A fitted model's guesses for materials that may not exist (not simulated directly):

When N on Se's site in Ba3P2Se8 (space group P21/c) (in the growth that favours it most) is calculated with ML-r2SCAN+rVV10 with HSE06 band edges (remark: further charges may be stable), the formation energy ΔE_f with the Fermi level at the center of the bandgap is 2.4 eV.

We ran ML-r2SCAN+rVV10 with HSE06 band edges on a substitutional Fe impurity at the Mo site (Fe_Mo) in hexagonal molybdenum telluride MoTe2 (space group P63/mmc, hexagonal) (at the defect's most favorable μ limit) (remark: further charges may be stable) and found that its formation energy ΔE_f with the Fermi level at the center of the bandgap is 1.5 eV.